Surrogate-model predictions

At the ML-predicted r2SCAN level, B on the Cd site paired with a Cd vacancy with charge -1 in CdTe (zinc-blende) shows a diffusion barrier of 2.07 eV.

At the estimated HSE06 level, interstitial Si diffusion in Ge in Fd-3m (diamond-cubic, charge +2) shows a migration barrier of 1.08 eV.